Crystal  Symmetry  Theory  Remark  Result
LaTe on AlN(10-10)  -  ML-r²SCAN with HSE06 band edges  this method failed a lab check  φBn 2.07 eV
RuSiO4  #20  ML-PBEsol  -  K0 95 GPa
TiN(110)/single-layer ZrS3 junction  -  ML-r²SCAN+rVV10 with HSE06 band edges  this method failed a lab check  φBn 0.20 eV
IrO2(110)/single-layer antimonene junction  -  ML-r²SCAN+rVV10  -  rigid work of separation 2.43 J m-2